{"compound": "Co1 Rh1 Zr2", "space_group": "Pmc21", "method": "ML-r²SCAN", "formation energy from the elements [eV/atom]": -0.53}
{"compound": "PbHf0.25Ti0.75O3–PbZr0.75Sn0.25O3 heterointerface (substrate: LaYO3(001))", "method": "an ML model of a dielectric-dependent hybrid with spin–orbit coupling", "remark": "this method failed a lab check", "valence band offset E_v(first layer) − E_v(second layer) [eV]": 0.25}